| formula | symmetry | case | theory | remark | result |
|---|---|---|---|---|---|
| amorphous Al83Mg17 oxide | - | - | ML-r2SCAN with HSE06's shift | a learned potential made the glass; this method failed a lab check | predicted optical band gap (Tauc) 5.28 eV |
| WIr6 | P6_3/m | neutral v_W, W-rich | ML-r2SCAN meta-GGA | - | energy of formation 3.36 eV |
| TaNb6V | Cmmm | - | ML-HSE06 hybrid DFT | - | predicted band-gap energy 0.00 eV |
| CuGaO2 (10-10) | P6_3/mmc | - | ML-r2SCAN+rVV10 | - | ionization potential 5.08 eV |
| Ti6PbBr3Cl7 | R32 | (0001) surface | ML-r2SCAN+rVV10 | - | surface energy 0.10 J/m² |
| amorphous SiO2-TiO2 (molar ratio 52:48) | - | - | ML-r2SCAN+rVV10 | a learned potential made the glass | density (d) 2.83 g cm⁻³ |
| RbNb(AsO4)2 (001) | C2/m | from the bulk band edges | ML-HSE06 hybrid DFT | - | ionization potential 6.62 eV |
| amorphous La2O3-TiO2 (molar ratio 73.9:26.1) | - | - | ML-r2SCAN+rVV10 | a learned potential made the glass | density (d) 5.99 g cm⁻³ |
| Na(110) on MoO3(100) (molybdite structure) | - | - | ML-r2SCAN+rVV10 | this method failed a lab check | ideal work of separation (W_sep) 2.09 J/m² |
| a-Ho0.6Zr0.4O1.7/Si interface | - | - | ML-r2SCAN with hybrid band edges | a learned potential made the glass; this method failed a lab check; 4f levels left out | conduction band discontinuity (Ho0.6Zr0.4O1.7 relative to Si) 1.55 eV |
| KTaO3/Sr0.5Pb0.5HfO3 heterojunction (substrate: PrScO3(001)) | - | - | an ML model of a dielectric-dependent hybrid with spin–orbit coupling | this method failed a lab check | Ev(KTaO3) - Ev(Sr0.5Pb0.5HfO3) -0.92 eV |
| PtCoO2/Ge(111) interface | - | - | ML-r2SCAN with HSE06 band edges | this method failed a lab check | n-type Schottky barrier 0.36 eV |